Within ML-hybrid DFT (HSE06), KSnNbO5 (P-1) is found to have an estimated direct gap E_g^dir of 4.6 eV.
Within ML-hybrid DFT (HSE06), Ni2AlSbO6 (R3) is found to have an estimated direct gap E_g^dir of 4.1 eV.